Surrogate-model predictions

## alpha-quartz SiO2 in P3221, interstitial Li paired with an extra, interstitial O atom
estimated HSE06 results
binding energy with pair and constituents neutral: 4.97 eV

## monoclinic HfO2, interstitial Cu next to interstitial O
ML-predicted HSE06 results
Fermi-level-dependent binding energy at the conduction band's bottom: 0.13 eV

## zinc-blende SiC, Cl on C's site next to Mg on C's site
ML-estimated HSE06 results
energy lowering upon pairing, Cl_C(+2) + Mg_C(-1) → Cl_C–Mg_C(+1): 2.58 eV

## bixbyite Sc2O3, single O vacancy next to Sr occupying one Sc site
ML-HSE06 results
remark: shallow levels aren't counted
0/-1 thermodynamic level below the CBM: 1.02 eV

## β-Ga2O3, interstitial C atom with Zn substituting for Ga as its nearest neighbour
ML-HSE06 results
charge-conserving binding energy for Zn_Ga(-1) + C_i(+2) → Zn_Ga–C_i(+1): 1.34 eV

## baddeleyite (ZrO2), Cr interstitial as a nearest neighbour of interstitial Na
ML-predicted HSE06 results
binding energy (positive if they attract) (between neutral defects): 0.78 eV

## α-Al2O3, La on Al's site next to Sn on Al's site
estimated HSE06 results
remark: shallow levels aren't counted
depth of the +1/-1 level below the CBM: 2.35 eV

## wurtzite AlN in P63mc, B on Al's site next to Br on N's site
estimated HSE06 results
pair binding energy at total charge -1: 1.59 eV